Properties predicted by machine learning for real and hypothetical materials.

[ML-r2SCAN+rVV10] amorphous Si55Sr27Ge18 oxide (remark: a learned potential made the glass): elastic modulus = 61 GPa
[ML-r2SCAN+rVV10 with HSE06 band edges] cubic Ca3SnO(110)/cubic Ge(110) interface, coincidence cell 2: barrier height for holes going from Ca3SnO to Ge = 0.2 eV
[ML-r2SCAN+rVV10] amorphous Sr36Ag35Ge29 oxide (remark: a learned potential made the glass): elastic modulus = 59 GPa
[ML-DFT-r2SCAN] B3GeK4(100) slab (P21/m): H adsorption energy (r2SCAN) = -0.3 eV
[ML-r2SCAN+D4] Ca5OS4 (I-4): predicted E_gap = 3.4 eV
[ML-DFT-r2SCAN] CuSb2Te4 (Pm): plasma frequency = 2.8 eV
[ML-DFT-r2SCAN] Al5Hf6Nb (Cmmm): E_f = -0.3 eV per atom
[ML-DFT-HSE06] O10Rb2W3 (C2/c): ε_inf = 3.3
[an ML model of a dielectric-dependent hybrid with spin–orbit coupling] β-Al0.75In0.5Ga0.75O3/β-(AlxGa1−x)2O3 (x = 0.625) interface (substrate: β-Al1.25Ga0.75O3(−201)) (remark: this method failed a lab check): barrier height for holes going from β-Al0.75In0.5Ga0.75O3 to β-Al1.25Ga0.75O3 = 0.7 eV
[ML-DFT-r2SCAN] ZrAs in contact with GaN(0001): interface energy = 0.5 J/m^2
[ML-DFT-r2SCAN] Ru-doped Al at 900 K: free energy of solute segregation to grain boundaries = -0.5 eV
[ML-r2SCAN+rVV10] CuInO2 (copper indium oxide) (I-42d), (101)-oriented surface: γ_surf = 0.9 J/m^2
[ML-r2SCAN+rVV10 with HSE06 band edges] I-4 ZnIn2Te4(100) on R3m GeTe(11-20): barrier height for holes going from ZnIn2Te4 to GeTe = -0.8 eV
[ML-DFT-r2SCAN] GdO24Y15 (C2): shear modulus μ = 66 GPa
[ML-DFT-HSE06] HgS (mercuric sulfide) (F-43m), Pm incorporated on the Hg sublattice (PmHg) (remark: further charges may be stable; 4f levels left out): E(+1/0) - E_VBM = 0.3 eV
[ML-r2SCAN+rVV10] TaMnTe2 bilayer (remark: this method failed a lab check): interfacial work of separation = 0.36 J/m^2
[ML-DFT-r2SCAN] H6IrMgTl (P312), temperature: 300: r2SCAN-BTE orientationally averaged lattice thermal conductivity at 300 K in the isotopically pure limit = 2.6 W m-1 K-1
[ML-HSE06 with spin–orbit coupling] In0.3125Ga0.6875As0.375Sb0.625/GaSb interface (substrate: GaSb(001)) (remark: this method failed a lab check): barrier height for holes going from In0.3125Ga0.6875As0.375Sb0.625 to GaSb = -0.1 eV
[ML-DFT-r2SCAN] Y3Pd4Zn4 (Immm): shear modulus μ = 22 GPa
[ML-DD-RSH-CAM] Li4O5RbTa (P-1), F incorporated on the O sublattice (FO) (remark: further charges may be stable): acceptor ionization energy (0/−1) = 7.1 eV
[ML-DFT-r2SCAN] Tc in Ni at 600 K: free energy of solute segregation to grain boundaries = -0.2 eV
[ML-DFT-r2SCAN] MgNi8Sc3 (R3m): predicted E_gap = 0.0 eV
[ML-DFT-r2SCAN] ZnBeO2 (I-42d), (110) surface: IP = 6.6 eV
[ML-r2SCAN+rVV10] Mo2N(001) covered by Ir(111) (remark: this method failed a lab check): ideal work of separation (W_sep) = 4.3 J/m^2
[ML-r2SCAN+rVV10 with HSE06 band edges] 1T-TaSe2/SnS2 monolayer junction (remark: this method failed a lab check): n-type Schottky barrier = 0.3 eV
[ML-DFT-r2SCAN] YIn3 (Imm2): bulk elastic modulus = 60 GPa
[ML-r2SCAN+rVV10] LiNbO3(11−20) covered by Al3Sc(111) (remark: this method failed a lab check): ideal work of separation (W_sep) = 1.4 J/m^2
[ML-DFT-r2SCAN] PdGa in contact with AlP(001): interface energy = 1.1 J/m^2
[ML-r2SCAN+rVV10 with HSE06 band edges] cubic Rh(110) contact to rhombohedral Th3N4(0001) (remark: this method failed a lab check): n-type Schottky barrier = 1.3 eV
[ML-DFT-HSE06] CrCuGaSi (F-43m): predicted E_gap = 0.0 eV
[ML-HSE06 with spin–orbit coupling] InxGa1−xP (x = 0.625)/InxGa1−xAs (x = 0.625) interface (substrate: In0.1875Ga0.8125P(001)) (remark: this method failed a lab check): barrier height for holes going from In0.625Ga0.375P to In0.625Ga0.375As = -0.7 eV
[ML-r2SCAN+rVV10] a-Ti0.57Mg0.32Li0.11O1.515 (remark: a learned potential made the glass): elastic modulus = 118 GPa